# Values estimated by a neural network for materials that may not exist (not first-principles results)

ML-r2SCAN+rVV10 run on TeAlIn (Imm2) finished: estimated electronic band gap = 0.0 eV
ML-r²SCAN run on Sc3Ag3YNaS8 (R-3m), (0001) surface finished: VBM depth below vacuum = 4.3 eV
ML-r²SCAN run on InAlAs2(001)–MgIr2 interface finished: interfacial energy = 0.6 J m-2
ML-r²SCAN run on RaPO3F (P21/c), (100) surface, from the bulk band edges finished: VBM depth below vacuum = 6.0 eV
ML-r²SCAN run on Na8LiC3N15 (R3m) finished: K0 = 38 GPa
ML-r²SCAN run on Ge29S31Si40 glass (remark: a learned potential made the glass) finished: static dielectric constant ε0 = 13
ML-HSE run on Sc3YSe6 (P2_1/m), Rh_Se (remark: further charges may be stable) finished: E(0/-1) - E_VBM = 0.7 eV
ML-r2SCAN+rVV10 run on In11Ni9Rb2 (P1) finished: K0 = 49 GPa
ML-r²SCAN run on Ga3Pd4AlSr2 (P-4m2) finished: estimated electronic band gap = 0.0 eV
ML-GW (G0W0@r2SCAN) run on Ag5Hg2In5Se12O48 (P2/m) finished: estimated electronic band gap = 3.3 eV
ML-r²SCAN run on Rh9NiMn2 (P4/mmm) finished: unscreened plasma frequency = 4.5 eV
ML-r2SCAN+rVV10 with HSE06 band edges run on rhombohedral sodium nitrate (0001)/palmierite-type barium orthovanadate (0001) junction finished: valence band step from Ba3V2O8 to NaNO3 = -1.4 eV
ML-r2SCAN+rVV10 run on amorphous Sn59Zn19Y12In10 oxide (remark: a learned potential made the glass) finished: per-atom formation energy = -2.0 eV per atom
ML-r2SCAN with HSE06 band edges run on ZrOs2 on AlGaN2(0001) (remark: this method failed a lab check) finished: φBn = 1.0 eV
ML-r2SCAN+rVV10 run on IrNiSrLa (R3m) finished: estimated electronic band gap = 0.0 eV
ML-r²SCAN run on crystalline Zr3ScC4 on amorphous HfO2 (remark: a learned potential made the glass; this method failed a lab check) finished: gate electrode EWF = 3.5 eV
ML-r2SCAN+rVV10 run on MoHoO4Br (P-1) finished: directionally averaged lattice thermal conductivity κl at room temperature for a monoisotopic composition (Peierls–Boltzmann equation, r2SCAN) = 1.6 W m-1 K-1
ML-HSE06 on a learned potential's paths run on In2AlBa5Se9 (Pc), Ba_i migration, ion charge: 2, path: the easiest finished: activation barrier for hopping = 0.8 eV
ML-r²SCAN run on Ti (titanium) (P6_3/mmc), isolated Sb impurity finished: solution energy E_sol (elemental solute reference) = -1.3 eV
ML-r²SCAN run on RhAgBaF6 (P312) finished: G = 12 GPa
ML-HSE run on MgS (magnesium sulfide) (Fm-3m), As_S (remark: further charges may be stable) finished: E(0/-1) - E_VBM = 1.4 eV
ML-r2SCAN+rVV10 with HSE06 band edges run on cobalt(0001)/zinc tungstate (010) interface finished: φBn = 0.6 eV
ML-r²SCAN run on RuTiO4 (P2_1/c) finished: G = 108 GPa
ML-RPBE run on Ga3IrPr (Cmcm), (010) surface finished: RPBE Ead(CO) = -0.8 eV